Machine-learning estimates, not calculations

crystal & symmetry & case & functional & result \\
\hline
monoclinic HfO₂ & - & yttrium-for-hafnium substitution complexed with a phosphorus-for-hafnium substitution & ML-predicted HSE06 & association energy for Fermi energy at mid-gap (> 0 is attractive) 0.61 eV \\
zircon-type HfSiO₄ & - & tin-for-silicon substitution complexed with a fluorine-for-oxygen substitution & ML-estimated HSE06 & association energy for F_O• + Sn_Si× → (F_O–Sn_Si)• (> 0 is attractive) 0.37 eV \\
AlAs & - & interstitial beryllium complexed with a tantalum-for-aluminum substitution & ML-HSE06 & association energy for Fermi energy at mid-gap (> 0 is attractive) 0.34 eV \\
GaN & - & interstitial oxygen complexed with interstitial cobalt & surrogate HSE06 & association energy for neutral defects (> 0 is attractive) 1.89 eV \\
anatase TiO₂ & - & interstitial vanadium complexed with interstitial chromium & surrogate HSE06 & association energy for Crᵢ• + vanadiumᵢ• → (Crᵢ–vanadiumᵢ)•• (> 0 is attractive) 0.42 eV \\
AlN & - & interstitial potassium complexed with a zirconium-for-aluminum substitution & ML-HSE06 & association energy for Zr_Al• + Kᵢ• → (Zr_Al–Kᵢ)•• (> 0 is attractive) -0.37 eV \\
4H-SiC & P6₃mc & interstitial nitrogen complexed with a boron-for-carbon substitution & surrogate HSE06 & association energy for B_C• + Nᵢ•• → (B_C–Nᵢ)••• (> 0 is attractive) 3.52 eV \\
monoclinic ZrO₂ & - & tungsten-for-zirconium substitution complexed with a lanthanum-for-zirconium substitution & ML-estimated HSE06 & association energy for La_Zr′ + W_Zr× → (La_Zr–W_Zr)′ (> 0 is attractive) 0.18 eV \\